Rough figures, taken from calculations and perturbed at random

approximate HSE06 run on ferroelectric orthorhombic HfO2, nearest-neighbor pair of a Sr_Hf substitution and C substituting for O finished: location of ε(0/-1) above the valence band edge = 3.29 eV
approximate HSE06 run on 4H-SiC, nearest-neighbor pair of interstitial N and As substituting for Si finished: ε(+1/0) referenced to the valence band edge = 1.13 eV
approximate HSE06 run on HfZrO4 in Pc, substitutional C on the O sublattice paired with a F atom occupying an O site, an ordered alloy finished: -1/-2 thermodynamic level below the CBM = -0.41 eV
approximate HSE06 run on monoclinic ZrO2 in P21/c, nearest-neighbour pair of the La-on-Zr substitution and Ca occupying one Zr site (remark: the host may rearrange around Ca_Zr–La_Zr(-1)) finished: position of the -1/-3 level above the VBM = 1.63 eV
approximate HSE06 run on β-Si3N4 in P63/m, Si on the N sublattice next to one O atom in place of a host N atom finished: transition level for +2/0 relative to the VBM = 2.92 eV
approximate HSE06 run on zinc-blende GaAs, interstitially diffusing Au in charge state +1 finished: migration energy (in all three dimensions) = 0.23 eV
approximate HSE06 run on rhombohedral LaAlO3, one H atom in an interstitial position with the Al vacancy as its nearest neighbour (remark: at or just beyond a band edge in HSE06) finished: ε(-2/-4) above the valence band maximum = 6.05 eV
approximate HSE06 run on sapphire (Al2O3), Y_Al substitution paired with an Y_Al substitution finished: ε(+1/0) − E_V = 0.49 eV
approximate HSE06 run on beta-Ga2O3 in C2/m, Al on Ga's site next to Hf on Ga's site finished: binding energy, neutral complex from neutral partners = -0.41 eV
approximate HSE06 run on c-Si, B_Si-C_Si pair finished: neutral complex dissociation energy = -0.95 eV
approximate r2SCAN run on TiO2 in P42/mnm, vacancy-mediated Ge_Ti (V_Ti partner) carrying total charge -4, rutile finished: rate-limiting migration barrier (along [0 0 1]) = 1.23 eV
approximate HSE06 run on hafnon, HfSiO4, extra H atom between lattice sites next to the Si_Hf substitutional defect finished: transition level below conduction band (+2/+1) = 6.98 eV
approximate HSE06 run on α-quartz SiO2, C on O's site next to Hf on Si's site (remark: C_O–Hf_Si(-2) has rearranged away from the named sites) finished: binding energy (attraction positive) for C_O(-2) + Hf_Si(0) → C_O–Hf_Si(-2) = 1.68 eV
approximate HSE06 run on zinc-blende AlAs, extra, interstitial H atom paired with a H atom at an interstitial site (remark: at or just beyond a band edge in HSE06) finished: 0/-2 level below the conduction band minimum = -0.31 eV
approximate HSE06 run on 2H-WS2 in P63/mmc, Ta substituting for W next to a vacant S site finished: binding energy (Fermi level at the conduction band's bottom) = -0.59 eV
approximate HSE06 run on bixbyite In2O3 in Ia-3, S replacing an O atom finished: transition level below conduction band (+2/0) = 1.54 eV
approximate r2SCAN run on Si2N2O in Cmc21, +1 state of interstitial H, orthorhombic finished: migration energy (along [0 0 1]) = 1.95 eV
approximate HSE06 run on rutile SnO2 in P42/mnm, substitutional N on the O sublattice paired with N replacing an O atom finished: binding energy (positive if they attract) (Fermi level at mid-gap) = 1.63 eV
approximate HSE06 run on 2H-MoS2, P on S's site next to Ta on Mo's site finished: complex binding energy, P_S(-1) + Ta_Mo(-1) + 2 h⁺ → P_S–Ta_Mo(0) = 0.06 eV
approximate HSE06 run on h-BN in P63/mmc, nearest-neighbor pair of substitutional Si on the B sublattice and substitutional N on the B sublattice (remark: the host may rearrange around N_B–Si_B(0)) finished: binding energy with pair and constituents neutral = 0.43 eV
approximate HSE06 run on orthorhombic YF3, interstitial Ar atom carrying total charge 0 (remark: In r2SCAN another form that isn't compact lies up to 0.2 eV below the one that the barrier counts from) finished: hopping barrier for long-range diffusion (along [0 1 0]) = 0.14 eV
approximate HSE06 run on wurtzite GaN, O on the N sublattice directly beside Li substituting for Ga finished: binding energy, neutral complex from neutral partners = 3.47 eV
approximate HSE06 run on InGaZnO4 in P2/m, substitutional N on the O site immediately neighbouring a single Al atom replacing Ga, an ordered alloy finished: energy of the 0/-1 transition above the valence band top = 2.59 eV
approximate HSE06 run on 2H-AlN, interstitial H with the Ti_Al substitutional defect as its nearest neighbour finished: +2/0 thermodynamic level (from VBM) = 1.87 eV
approximate HSE06 run on zinc-blende CdTe, P_Te-P_Te complex (remark: a lower state of P_Te–P_Te(+1) may be missing) finished: position of the +2/+1 level above the VBM = 0.24 eV
approximate HSE06 run on B4 ZnO, Ag atom occupying a Zn site next to substitutional Ga on the Zn sublattice finished: transition level below conduction band (+1/0) = 1.63 eV